All results below come from a machine-learned surrogate that estimates what the named method would give; none is a calculation or measurement. Some random noise has been added.

For reference, the surrogate r2SCAN+rVV10 relaxed separation work for an overlayer of Cu(001) on TiN(001) with 5.0e14 chlorine atoms per square centimetre at the buried interface (remark: this method has passed no lab check, and failed one on pairs that react) is about 0.98 J/m2.
Entry for the RuAl(110)/YF3(001) interface after the addition of boron at an areal density of 8.0 nm^-2 (remark: not checked against measurements): surrogate r2SCAN meta-GGA interfacial work of separation (both surfaces relaxed, impurity retained by the one that binds it more strongly) = 0.3 J/m2.
With exchange and correlation described by surrogate r2SCAN+rVV10, the relaxed work of separation (impurity left on the energetically preferred surface) for the Ti(0001)/NbO(110) interface after the addition of titanium at an areal density of 5.3 nm^-2 (remark: this method has passed no lab check, and failed one on pairs that react) is 4.5 J/m2.
Turning to one tungsten atom in an interstitial position at the boundary between Si(110) and a film of SrGe (remark: an idealized interface), the surrogate r2SCAN meta-GGA segregation energy (minimum dopant energy over interface sites minus its energy within the semiconductor) amounts to about -1.3 eV.
As for one chlorine atom in an interstitial position held at the dopant-decorated vacancy Zn4V in Ge, the trapping energy (energy released when the neutral cluster binds one more neutral interstitial) with surrogate HSE06 hybrid DFT comes out at about 5.6 eV.
The association energy (> 0 is attractive) for neutral defects obtained with surrogate HSE06 hybrid DFT for Ni at an interstitial site neighboring Sc at an interstitial site in zinc-blende SiGe (ordered alloy phase) is 1.2 eV.
With exchange and correlation described by surrogate r2SCAN meta-GGA, the energy of segregation (dopant at the optimal interface site minus dopant in the semiconductor) for substitutional selenium where Nb3Ge meets SiGe(110) (remark: an idealized interface) is about -2.3 eV.
Surrogate HSE06 hybrid DFT puts the association energy (neutral pair from neutral constituents, positive if bound) for Re on Ga's site next to interstitial vanadium in wurtzite GaN (P63mc) at 2.2 eV.
Method: surrogate r2SCAN+rVV10; property: work of adhesion (energy per area to part the interface into relaxed surfaces, leaving the impurity where the energy is lower); structure: Nb(110) on TiAl-terminated Ti3AlN(111) with 13.1 chlorine atoms per square nanometre trapped beneath the film (remark: this method has passed no lab check, and failed one on pairs that react); value: about 2.62 J/m2.
Result for S(Ge)–Coᵢ in zinc blende SiGe (#216, ordered alloy structure), surrogate HSE06 hybrid DFT level, binding energy (positive if they attract) (between neutral defects): 1.6 eV.
The full dissociation energy (cost of separating the cluster into a vacancy and individual dopants, all neutral) obtained with surrogate HSE06 hybrid DFT for a dopant-vacancy complex of composition CIn2V in Si-I is 4.1 eV.
For a system consisting of a film of Mo(110) on NaCl(110) with an amount of phosphorus equivalent to 1/3 ML at the interface (remark: this method failed a lab check: a work of adhesion's change between two substrates), the surrogate r2SCAN+rVV10 relaxed separation work (lower of the values for leaving the impurity on the film or on the substrate) is about 0.53 J/m2.
The short answer is that the surrogate r2SCAN meta-GGA minimum segregation energy (interface minus semiconductor interior, at the most favourable site) for an interface between Au and Si(111) containing substitutional beryllium (remark: an idealized interface) is -1.9 eV.
With surrogate r2SCAN meta-GGA, the segregation energy per atom (most stable interface position minus a position inside the semiconductor) for nitrogen at a site normally held by Si at the plane of contact between Sn and Si(001) (remark: an idealized interface) is -2.22 eV.
